Machine-learning estimates, not calculations

Calculations on substitutional W on the Hf site adjacent to an interstitial Ni atom in ferroelectric orthorhombic HfO₂ with ML-estimated hybrid DFT (HSE06) (remark: shallow levels aren't counted) yield a (6-/5-) thermodynamic transition level below the conduction band edge of 0.28 eV.